Machine-learning estimates, not calculations

crystal; symmetry; case; theory; result
alpha-Al2O3; R-3c; nearest-neighbour configuration of Cl substituting for O and an extra C atom between lattice sites; ML-estimated HSE06; energy released by the reaction Cl_O(+1) + C_i(-2) → Cl_O–C_i(-1) 1.62 eV
4H-SiC; -; Ag_Si-P_Si pair; estimated HSE06; energy gain upon Ag_Si(-3) + P_Si(+1) → Ag_Si–P_Si(-2) 1.35 eV
beta-Ga2O3; C2/m; substitutional N on the O site adjacent to Nb substituting for Ga; ML-estimated HSE06; binding energy (positive if they attract) (N_O(-1) + Nb_Ga(+2) → N_O–Nb_Ga(+1)) 1.44 eV
MgO; Fm-3m; Zn_Mg-Mg_i complex; surrogate HSE06; reaction energy gain for Zn_Mg(-1) + Mg_i(0) → Zn_Mg–Mg_i(-1) 1.54 eV
hexagonal GaN; -; Li on Ga's site next to interstitial Co; ML-estimated HSE06; binding energy (positive if they attract) (between neutral defects) 5.93 eV
zinc-blende GaAs; -; substitutional F on the As site paired with one Ga atom in place of a host As atom at nearest-neighbour distance; surrogate HSE06; pair binding energy for a Fermi level at mid-gap 1.37 eV
HfO2; Pca21; Zr_Hf substitutional defect immediately neighbouring one Fe atom in an interstitial position; estimated HSE06; neutral complex dissociation energy 0.07 eV
zincite (ZnO); -; F_i-O_i pair; ML-HSE06; complex binding energy with E_F at the valence band's top 1.05 eV
bulk 2H-MoS2; -; Hf on Mo's site next to interstitial H; surrogate HSE06; binding energy (positive if they attract) (Hf_Mo(-1) + H_i(+1) → Hf_Mo–H_i(0)) 0.78 eV
wurtzite AlN; -; C_N-Nb_Al pair; ML-predicted HSE06; pair binding energy (C_N(-1) + Nb_Al(+2) → C_N–Nb_Al(+1)) 2.03 eV
Si-I; -; one O atom in place of a host Si atom and the O_i defect on neighbouring sites; ML-predicted HSE06; equilibrium binding energy at mid-gap 1.28 eV
C; Fd-3m; nearest-neighbour pair of Si on the C sublattice and substitutional Sn on the C site; ML-HSE06; neutral complex dissociation energy -3.18 eV
diamond-cubic Ge; Fd-3m; S on Ge's site next to interstitial vanadium (V, which isn't a vacancy); ML-estimated HSE06; complex binding energy (isolated defects minus complex) for Fermi energy at the conduction band edge 1.42 eV
β-Si3N4; -; Be_i-Fe_i complex; surrogate HSE06; complex binding energy with E_F at the conduction band's bottom 0.64 eV
Hf0.5Zr0.5O2 in hafnia's polar orthorhombic form, with Hf and Zr in alternate (001) planes; -; Al-on-Hf substitution and a single Zn atom replacing Zr side by side; estimated HSE06; binding energy of the complex formed via Al_Hf(-1) + Zn_Zr(-4) → Al_Hf–Zn_Zr(-5) -0.06 eV
α-quartz SiO2; -; complex of substitutional Li on the Si sublattice and a Fe_i interstitial; ML-HSE06; pair binding energy at total charge -3 1.05 eV
InGaZnO4; P2/m; sodium replacing a gallium atom next to tin on the gallium site, an ordered alloy; ML-HSE06; complex binding energy for total charge +1 0.24 eV